- RaInIr (Pnma, no. 62): ML-r2SCAN+rVV10 formation energy from the elements -0.26 eV atom⁻¹
- As23Ge14Si6S57 glass: ML-r2SCAN+D3 (remark: a learned potential made the glass) energy of formation -0.23 eV atom⁻¹
- Ag (001) coating on Y-terminated YB2 (11−21): ML-r2SCAN+rVV10 (remark: this method failed a lab check) separation work 1.94 J m⁻²
- 84TiO2–16MgO glass (mol%): ML-r2SCAN+rVV10 (remark: a learned potential made the glass) formation energy E_f -3.27 eV atom⁻¹
- Ti2CCl2 contact to ZrS3 monolayer: ML-r2SCAN+rVV10 unrelaxed work of separation W_sep 0.28 J m⁻²
- TlV2Te4 (R-3m, no. 166), (0001)-oriented surface: an ML model of the study of adsorption in HSE06 (starting from r2SCAN's structures) E_ads(H) from HSE06 0.41 eV
- amorphous Sr41Si36Al23 oxide: ML-r2SCAN (remark: a learned potential made the glass) energy of formation -3.18 eV atom⁻¹
- Sc5Hg2B4C2 (R-3m, no. 166): ML-r2SCAN G-modulus 92 GPa
- β-SrNH, Li atom occupying a Sr lattice site, under the most favorable growth conditions for the defect: ML-r2SCAN with HSE06 band edges (remark: further charges may be stable) formation energy with the Fermi level at midgap 1.19 eV
- β-Al0.5In0.25Ga1.25O3/β-(Al0.625Ga0.375)2O3 heterojunction on a (−201) β-Al0.75Ga1.25O3 substrate: an ML model of a dielectric-dependent hybrid + spin-orbit coupling (remark: this method failed a lab check) valence-band offset (first layer minus the second layer) 0.52 eV
- 67.1ZnO–15.6In2O3–17.3SiO2 glass (mol%): ML-r2SCAN+rVV10 (remark: a learned potential made the glass) elastic modulus 93 GPa
- 62.9Ga2O3–27.6SrO–9.5Al2O3 glass (mol%): an ML model of a learned potential dens. 4.11 g/cc
- Ti6IrN4 (Cmcm, no. 63), N interstitial migration, path: the easiest: ML-r2SCAN on a learned potential's paths diffusion barrier 1.96 eV
- amorphous Hf57Co26La17 oxide: ML-r2SCAN (remark: a learned potential made the glass) static dielectric constant 19.6
- spinel HgCr2O4, (111)-oriented surface: ML-RPBE Ead of H using RPBE -0.82 eV
- 4H-SiC–Sc0.9P0.1O1.6 interface: ML-r2SCAN with hybrid band edges (remark: a learned potential made the glass; this method failed a lab check) electron barrier height 0.98 eV
- HgGa2Si6S2 (P-3m1, no. 164): ML-r2SCAN+rVV10 G-modulus 28.0 GPa
- NaAgBa2Cl6 (R3, no. 146): ML-HSE06 estimated band gap 5.08 eV
- Co (10-10) contact to WSi2N4 monolayer: ML-r2SCAN+rVV10 with HSE06 band edges (remark: this method failed a lab check) Ec − EF at the interface 0.54 eV
- V3Ge/AlN (000-1) contact: ML-r2SCAN γ_int 2.39 J m⁻²
- Lu2Fe2Hg (Cmmm, no. 65), (110)-oriented surface: ML-r2SCAN energy of adsorption of OH (r²SCAN meta-GGA) -2.35 eV
- C17H13FO2 (I-4m2, no. 119): ML-PBEsol+U (remark: without LO-TO splitting) ω_max(Γ) 3090 cm^-1
- ZrB12/Si (100) contact: ML-r2SCAN with HSE06 band edges (remark: this method failed a lab check) Ec − EF at the interface 0.36 eV
- Sc17TiB36 (R-3m): ML-r2SCAN Drude plasma energy ħΩ_p 3.58 eV
- Zr3RhC4 (C2/m, no. 12), (001)-oriented surface: ML-r2SCAN E_vac − EF 3.95 eV
- NaIrGe (I-43m, no. 217), (100)-oriented surface: ML-r2SCAN E_vac − EF 3.21 eV
- CuAu (101)/ZnAl2Te4 (100): ML-r2SCAN+rVV10 (remark: this method failed a lab check) ideal work of separation (W_sep) 0.83 J m⁻²
- LaYO3 (R3m, no. 160), neutral missing O atom, O-rich growth conditions: ML-r2SCAN formation energy 6.79 eV
- La3PdGe2 (Pnma): ML-r2SCAN G-modulus 27.2 GPa
- NiPd3Se (P21), Pd migration by the vacancy mechanism, charge: 3, path: the easiest: ML-r2SCAN+rVV10 on a learned potential's paths diffusion barrier 0.68 eV
- Sb6S81Te13 glass: ML-r2SCAN with HSE06's shift (remark: a learned potential made the glass; this method failed a lab check) estimated optical band gap (Tauc) 1.47 eV
- Na2Li2FeNiS4 (Cmcm, no. 63), neutral missing Na atom, Na-rich growth conditions: ML-r2SCAN formation energy 2.39 eV